Source of all values: a machine-learned model estimating the named method's output, not calculations or measurements. Some random noise has been added.

Estimated HSE puts the binding energy E$_{b}$ (neutral pair from neutral constituents, > 0 is attractive) for Mn on W's site next to interstitial Cu in 2H-WS2 (P63/mmc) at 1.20 eV.
Estimated E_bind (neutral pair from neutral constituents, positive = bound) for a defect pair of a boron-on-scandium substitution and a scandium interstitial (B_Sc–Sc_i) in cubic scandium oxide (Ia-3, no. 206) (estimated HSE): 2.7 eV.
Modelling a Ba substitutional on Sn complexed with interstitial Na in tetragonal tin monoxide with estimated HSE, one finds that the binding energy (positive if they attract) (between neutral defects) is 1.4 eV.
For a pair made of an oxygen interstitial defect and a titanium interstitial defect in CuAu-type In0.5Ga0.5As (an ordered alloy), estimated HSE gives the pairing energy (isolated defects minus complex) for neutral pair from neutral constituents as 2.0 eV.
The estimated HSE number for the binding energy E<sub>b</sub> (positive means attraction) for neutral defects of substitutional iron on the indium site complexed with substitutional molybdenum on the indium site in bixbyite indium oxide (Ia-3) is 0.23 eV.
Estimated E_bind for neutral pair from neutral constituents (isolated defects minus complex) for the (Pdᵢ + N_Te) complex in ZnTe (F4̄3m) (estimated HSE): 2.24 eV.
The table lists the estimated HSE binding energy (positive if they attract) (between neutral defects) for the Ag–Sn complex (Ag_In–Sn_In) in InGaZnO₄ (P2/m, #10, an ordered alloy) as about 2.1 eV.
